Properties predicted by machine learning for real and hypothetical materials (not first-principles results).

According to ML-r2SCAN, Ir6Zn5Si [No. 71] has a shear modulus G of 104 GPa.